Machine-learning estimates, not calculations

crystal	functional	remark	work of separation per unit area [J/m^2]
P-3m1 Sc2C(0001) on Cmcm FeAl6(001)	surrogate r2SCAN+rVV10	-	2.81
fcc Pt(100)/tetragonal AgGaS₂(103)	surrogate r2SCAN+rVV10	this method failed a lab check: work of separation	2.45